Estimates for ideal, clean interfaces

ML-predicted r2SCAN+rVV10 gives Fm-3m Ag(100) on P21212 Pd7Se4(010) an ideal work of separation of 1.96 J/m².

ML-predicted r2SCAN+rVV10 gives SrMg (110)/Sr3SiO (010) (remark: this method failed a lab check: work of separation) an ideal work of separation of 0.9 J/m².

ML-predicted r2SCAN+rVV10 predicts that Nb3Te (111)/ThS2 (001) (remark: this method failed a lab check: work of separation) has an ideal work of separation of 1.99 J/m².

ML-predicted r2SCAN+rVV10 gives YP (100)/TbHg (100) an ideal work of separation of 1.87 J/m².

ML-predicted r2SCAN+rVV10 predicts that TaSb2 (20-1)/AuSn (0001) has an ideal work of separation of 1.69 J/m².

ML-predicted r2SCAN+rVV10 predicts that InAs (100)/PbF2 (110) has an ideal work of separation of 0.7 J/m².

ML-predicted r2SCAN+rVV10 gives P6/mmm ZrB2(10-11) on P63/mmc Zr(10-11) an ideal work of separation of 4.03 J/m².

ML-predicted r2SCAN+rVV10 gives P6/mmm ScB2(0001) on P63/mmc ZrNi3(0001) an ideal work of separation of 5.75 J/m².

ML-predicted r2SCAN+rVV10 predicts that Pt3Si (110)/Ca (100) has an ideal work of separation of 2.9 J/m².

ML-predicted r2SCAN+rVV10 gives Ta2N (0001)/CuInTe2 (110) (remark: this method failed a lab check: work of separation) an ideal work of separation of 2.58 J/m².

ML-predicted r2SCAN+rVV10 gives Cr2AlC (0001)/Mo3Si (100) an ideal work of separation of 5.08 J/m².

ML-predicted r2SCAN+rVV10 gives Ni3Sn4 (20-1)/AlAs (111)B (remark: this method failed a lab check: work of separation) an ideal work of separation of 1.55 J/m².

ML-predicted r2SCAN+rVV10 predicts that TiN (100)/Cu2CdSnTe4 (101) (remark: this method failed a lab check: work of separation) has an ideal work of separation of 1.03 J/m².

ML-predicted r2SCAN+rVV10 gives Sc4C3 (110)/SiO2 (100) [P41212] an ideal work of separation of 3.28 J/m².

ML-predicted r2SCAN+rVV10 gives CaZrO3 (100)/Mg2GeO4 (110) an ideal work of separation of 3.1 J/m².

ML-predicted r2SCAN+rVV10 predicts that Hf (0001) on top of bismite-structured Bi2O3 (010) (remark: this method failed a lab check: a work of adhesion's change between two substrates) has an ideal work of separation of 2.77 J/m².

ML-predicted r2SCAN+rVV10 predicts that YbHg (100)/hexagonal MoTe2 (0001) (remark: this method failed a lab check: work of separation) has an ideal work of separation of 1.24 J/m².

ML-predicted r2SCAN+rVV10 gives AuZn (100)/Lu (10-10) an ideal work of separation of 3.6 J/m².

ML-predicted r2SCAN+rVV10 gives Sr3Ti2O7 (001)/TlInS2 (10-10) an ideal work of separation of 0.55 J/m².

ML-predicted r2SCAN+rVV10 predicts that Ta2GaC (0001)/SnS2 (0001) (remark: this method failed a lab check: work of separation) has an ideal work of separation of 3.98 J/m².

ML-predicted r2SCAN+rVV10 gives Al(001) on LiYF4(101) (scheelite structure) (remark: this method failed a lab check: a work of adhesion's change between two substrates) an ideal work of separation of 0.38 J/m².

ML-predicted r2SCAN+rVV10 gives Hf (10-10)/Nb5Se4 (100) an ideal work of separation of 1.84 J/m².

ML-predicted r2SCAN+rVV10 predicts that PdGe (011)/RuB2 (001) has an ideal work of separation of 2.66 J/m².

ML-predicted r2SCAN+rVV10 predicts that Pnma NiGe(011) on P4/nmm SmSF(001) (remark: this method failed a lab check: work of separation) has an ideal work of separation of 0.87 J/m².

ML-predicted r2SCAN+rVV10 predicts that PbSe (100)/Li3TaO4 (001) has an ideal work of separation of 0.58 J/m².

ML-predicted r2SCAN+rVV10 gives Pm-3m SrTiO3(100) on Cmcm AgCuS(110) an ideal work of separation of 0.88 J/m².

ML-predicted r2SCAN+rVV10 predicts that Pt (111) on top of MnP-structured PtSi (011) (remark: this method has passed no lab check, and failed one on pairs that react) has an ideal work of separation of 3.56 J/m².

ML-predicted r2SCAN+rVV10 predicts that ZnAl2S4 (110)/SrF2 (110) has an ideal work of separation of 0.82 J/m².

ML-predicted r2SCAN+rVV10 predicts that MoP2 (111)/Sn (101) has an ideal work of separation of 1.54 J/m².

ML-predicted r2SCAN+rVV10 gives HfB2 (10-11)/NbAu2 (10-11) an ideal work of separation of 3.3 J/m².

ML-predicted r2SCAN+rVV10 predicts that RuAl (110) on top of ilmenite-structured ZnTiO3 (0001) (remark: this method failed a lab check: a work of adhesion's change between two substrates) has an ideal work of separation of 1.28 J/m².

ML-predicted r2SCAN+rVV10 predicts that Ti2InN (0001)/BiF3 (010) (remark: this method failed a lab check: work of separation) has an ideal work of separation of 3.48 J/m².